Machine-learning estimates, not calculations

crystal  method  remark  work of separation [J/m²]
film of WN (0001) on LiAlGe (110)  surrogate r2SCAN+rVV10  this method failed a lab check: work of separation  3.4